Estimates for ideal, clean interfaces

Formula & Functional & Remark & Result \\
\hline
rock-salt TbTe(100)/fcc Ag(111) stack & ML-r²SCAN+rVV10 & - & ideal work of separation (W_sep) 1.19 J m-2 \\
cubic Cu3Au(100)/pyrochlore Bi2Ru2O7(100) stack & ML-r²SCAN+rVV10 & - & ideal work of separation (W_sep) 1.73 J m-2 \\
Pm-3m LuPd(100) on P-3m1 CaMg2Sb2(0001) & ML-r²SCAN+rVV10 & this method failed a lab check: work of separation & ideal work of separation (W_sep) 1.47 J m-2 \\
bcc Na(111)/trigonal V6C5(0001) stack & ML-r²SCAN+rVV10 & - & ideal work of separation (W_sep) 1.49 J m-2 \\
cubic LuS(100)/hexagonal Nd(0001) stack & ML-r²SCAN+rVV10 & - & ideal work of separation (W_sep) 1.38 J m-2 \\
TiSi2(001) [Cmcm]/orthorhombic Al4CO4(110) stack & ML-r²SCAN+rVV10 & this method failed a lab check: work of separation & ideal work of separation (W_sep) 0.78 J m-2 \\
hexagonal Tc(0001)/tetragonal Nb5Si3(110) stack & ML-r²SCAN+rVV10 & - & ideal work of separation (W_sep) 4.52 J m-2 \\
CuAu(101) on a Li2O(111) substrate & ML-r²SCAN+rVV10 & this method failed a lab check: a work of adhesion's change between two substrates & separation work 0.68 J m-2 \\